CaHfxTi1−xO3 (x = 0.75)/LaScxIn1−xO3 (x = 0.5), pseudomorphic on KTaO3(001) by an ML model of a dielectric-dependent hybrid + SOC (remark: this method failed a lab check) => conduction band discontinuity ΔE_c (positive if higher in LaSc0.5In0.5O3) 1.78 eV
tetragonal KHF2 [I4/mcm], point defect Na_{K} by ML-r2SCAN with HSE06 band edges (remark: further charges may be stable) => (+/0) donor level above the valence band 2.50 eV
hexagonal Dy$_3$FeGaS$_7$ [P6$_3$], Fe-on-Dy antisite by ML-HSE06 (remark: further charges may be stable; 4f levels left out) => (0/-) acceptor level above the valence band 0.71 eV
In0.6875Ga0.3125As0.5P0.5/InxAl1−xAs (x = 0.75), pseudomorphic on CdS0.75Te0.25(001) by ML-HSE06 + SOC (remark: this method failed a lab check) => valence band discontinuity ΔE_v (positive if higher in In0.6875Ga0.3125As0.5P0.5) 0.04 eV
monoclinic Bi2Na5Cs [P21/c], point defect Ca_{Na}, Δμ at the growth limit of lowest defect ΔH_f by ML-r2SCAN with HSE06 band edges (remark: further charges may be stable) => formation energy ΔE_f with the Fermi level at the center of the bandgap -0.03 eV
Ta3Au deposited on GaSb(110) by ML-r2SCAN with HSE06 band edges (remark: this method failed a lab check) => Schottky barrier Φ_n 0.31 eV
amorphous germanium-arsenic-selenium-sulfur (33 at.% Ge, 31 at.% As, 21 at.% Se and 15 at.% S) by ML-r2SCAN with HSE06's shift (remark: a learned potential made the glass; this method failed a lab check) => estimated E_Tauc 0.97 eV
largely disordered Ti/ZrO2 by ML-r2SCAN (remark: a learned potential made the glass; this method failed a lab check) => EWF 3.62 eV
ZrC(100) contact to GaS monolayer by ML-r2SCAN+rVV10 with HSE06 band edges (remark: this method failed a lab check) => Schottky barrier Φ_n 0.35 eV
orthorhombic AgYBaTe3 [Cmcm], point defect Ho_{Y}, Δμ at the growth limit of lowest defect ΔH_f by ML-r2SCAN+rVV10 with HSE06 band edges (remark: further charges may be stable) => formation energy ΔE_f with the Fermi level at the center of the bandgap 0.02 eV
VSn2 deposited on diamond(111) by ML-r2SCAN => interfacial energy per unit area (γ_int) 3.37 J/m2
Hf2Pd deposited on CdSe(10-10) by ML-r2SCAN => interfacial energy per unit area (γ_int) -0.07 J/m2